compound & space group & case & theory & result \\
\hline
CaLaSb & I4/mmm & - & ML-r2SCAN meta-GGA & formation energy -1.1 eV atom⁻¹ \\
TiCaO3 & P4mm & neutral Va_{O}, at the O-rich extreme & ML-r2SCAN meta-GGA & E_f 5.1 eV \\